# Estimates from a network trained on simulations for possibly hypothetical materials

- monoclinic Ba2Zr6AgAs (barium zirconium silver arsenide) (space group C2/m, #12): ML-r2SCAN meta-GGA interband part of Im ε(ω) at a photon energy of 1.5 eV 24
- rhombohedral Ba8Mg4AlPt3 intermetallic (space group R3m, #160): ML-r²SCAN+rVV10 interband part of Im ε(ω) at a photon energy of 1.5 eV 16
- orthorhombic Ca8Mg4O3 (calcium magnesium oxide) (space group Cmcm, #63): ML-r2SCAN meta-GGA interband part of Im ε(ω) at a photon energy of 1.5 eV 10
- tetragonal SrMnCoSi2 (strontium manganese cobalt silicide) (space group I-4m2, #119): ML-r2SCAN meta-GGA interband part of Im ε(ω) at a photon energy of 1.5 eV 18